Estimates for ideal, clean interfaces

Crystal & Functional & Remark & Work of separation [J/m²] \\
\hline
ZrSi(010)/cubic ZnS(100) stack & ML-r2SCAN+rVV10 & this method failed a lab check: work of separation & 1.45 \\
NbIr(110)/ZrS(001) stack & ML-r2SCAN+rVV10 & - & 2.4 \\
I4/mmm Pt2Si(100) on P43212 Cu2S(101) & ML-r2SCAN+rVV10 & this method failed a lab check: work of separation & 1.82 \\
TaO2(101)/FeRh(110) stack & ML-r2SCAN+rVV10 & - & 2.24 \\
Ti2InN(0001)/Ti8C5(0001) stack & ML-r2SCAN+rVV10 & - & 5.73 \\
Ta3B2(111)/CoSn2(110) stack & ML-r2SCAN+rVV10 & - & 3.49 \\
LaRu2(110)/Ba3Nb2O8(0001) stack & ML-r2SCAN+rVV10 & this method failed a lab check: work of separation & 0.92 \\
LaInO3(110)/SnWO4(010) stack & ML-r2SCAN+rVV10 & - & 1.14 \\
ScB12(110)/Ti3SiC2(0001) stack & ML-r2SCAN+rVV10 & - & 5.51 \\
HfSe3(10-1)/ferroelectric orthorhombic ZrO2(100) stack & ML-r2SCAN+rVV10 & - & 0.85 \\
Ba3In2O6(001)/AlSb(110) stack & ML-r2SCAN+rVV10 & - & 1.01 \\
TiC(100)/In(001) stack & ML-r2SCAN+rVV10 & - & 1.2 \\
TmIn3(111)/CaIr2P2(0001) stack & ML-r2SCAN+rVV10 & this method failed a lab check: work of separation & 2.3 \\
HoHg(111)/PdCoO2(0001) stack & ML-r2SCAN+rVV10 & - & 4.68 \\
Fm-3m ZrB12(110) on R-3m Ca2PI(10-14) & ML-r2SCAN+rVV10 & this method failed a lab check: work of separation & 1.5 \\
P42/mnm CrO2(101) on R-3m Ti8C5(0001) & ML-r2SCAN+rVV10 & - & 5.35 \\
Sn(100)/Ni3N(10-11) stack & ML-r2SCAN+rVV10 & - & 3.14 \\
HoRh(100)/rhombohedral BaTiO3(11-20) stack & ML-r2SCAN+rVV10 & this method failed a lab check: work of separation & 2.13 \\
P6/mmm NbAu2(10-10) on Fd-3m LaRh2(100) & ML-r2SCAN+rVV10 & - & 4.13 \\
P-6m2 TaN(11-20) on P2/c InTaO4(010) & ML-r2SCAN+rVV10 & this method failed a lab check: work of separation & 2.85 \\
Au2O3(010)/PbSe(110) stack & ML-r2SCAN+rVV10 & - & 1.42 \\
Al(110)/Mo5Si3(110) stack & ML-r2SCAN+rVV10 & - & 3.25 \\
Rh2P(110)/Ta2B(001) stack & ML-r2SCAN+rVV10 & - & 4.49 \\
Pnma ZrPtGe(001) on C2/c Y2SiO5(11-1) & ML-r2SCAN+rVV10 & this method failed a lab check: work of separation & 1.21 \\